A machine-learned model estimated all of the following values to approximate the stated functional; they are not calculations or measurements. Some random noise has been added.

The ML-predicted HSE value of the binding energy of the complex for neutral pair from neutral constituents (energy cost of separating the pair) for the Ru_i-Br_O complex in θ-Al2O3 (C2/m) is -0.3 eV.
Modelling the Hf–Ga complex (Hfᵢ–Ga_Si) in 4H-SiC (P6₃mc, no. 186) with ML-predicted HSE, one finds that the binding energy (positive if they attract) (between neutral defects) is 3.43 eV.
Modelling the nearest-neighbour configuration of the O adatom and one Mg atom in place of a host Mo atom in single-layer MoS2 (remark: all defects neutral) with ML-predicted HSE, one finds that the pair binding energy is 1.1 eV.
Evaluating the E_b for neutral pair from neutral constituents (positive = bound) for interstitial Co next to interstitial Li in monoclinic ZrO2 (P21/c) with ML-predicted HSE gives about 0.3 eV.
According to ML-predicted HSE, the complex binding energy (positive if bound) for neutral defects for Br_{O}-Ru_{Ge} in rutile germanium dioxide equals 3.3 eV.
At the ML-predicted HSE level, the binding energy (positive if they attract) (between neutral defects) for a complex of Be replacing Ti and Zr replacing Ti (Be_Ti–Zr_Ti) in tetragonal SrTiO₃ is 0.42 eV.
Within the ML-predicted HSE approximation, the binding energy (neutral defects, positive means attraction) for the Coᵢ-Al(Ga) associate in InGaZnO₄ (IGZO) (P2/m, no. 10, ordered alloy) takes the value 0.7 eV.
If ML-predicted HSE is used for the centre in single-layer MoSe2 resulting from the capture of one Ag atom adsorbed on the sheet by the V_Mo defect, the resulting pair binding energy (energy of the isolated neutral defects minus that of the neutral pair) is about 3.4 eV.
Using ML-predicted HSE, we find that the binding energy for neutral pair from neutral constituents (positive if bound) for Au on In's site next to interstitial Au in CuAu-I ordered InGaAs2 (P-4m2, an ordered alloy) is 0.9 eV.
Note on the complex formed by a La substitutional on Si and a Cu interstitial (La_Si–Cu_i) in 4H-SiC: complex binding energy for neutral pair from neutral constituents (energy cost of separating the pair) with ML-predicted HSE is 2.6 eV.
ML-predicted HSE predicts the pairing energy (positive if bound) for neutral defects for a substitutional chlorine impurity at the oxygen site complexed with a substitutional sulfur impurity at the oxygen site in orthorhombic disilicon dinitride oxide (Cmc2$_1$) to be -0.2 eV.
